A fitted model's guesses for known or invented materials

Bi<sub>2</sub>GeS<sub>4</sub> (R-3m, No. 166), (01-12) face, from the bulk band edges by ML-r2SCAN+rVV10 => ionization energy 5.3 eV
BiCaO<sub>5</sub>V (Pbca, No. 61), (001) face, from the bulk band edges by ML-r2SCAN meta-GGA => ionization energy 7.2 eV
HfMnO<sub>3</sub> (R-3, No. 148), (10-14) face, from the bulk band edges by ML-r2SCAN meta-GGA => ionization energy 5.9 eV
Mg<sub>2</sub>MoNiO<sub>6</sub> (C2/m, No. 12), (20-1) face, from the bulk band edges by ML-r2SCAN+U => ionization energy 6.8 eV
O<sub>7</sub>PtSi<sub>2</sub>Sr (C2, No. 5), (001) face, from the bulk band edges by ML-HSE06 hybrid DFT => ionization energy 7.4 eV
Ca2TiSe4 (P21/m), (001) surface, from the bulk band edges by ML-r2SCAN+rVV10 => ionization energy 4.7 eV
Nb<sub>2</sub>O<sub>8</sub>Sr<sub>3</sub> (R-3m, No. 166), (0001) face, from the bulk band edges by ML-HSE06 hybrid DFT => ionization energy 5.4 eV
H<sub>7</sub>O<sub>9</sub>P<sub>3</sub>Rb<sub>2</sub> (P-1, No. 2), (001) face, from the bulk band edges by ML-r2SCAN meta-GGA => ionization energy 7.1 eV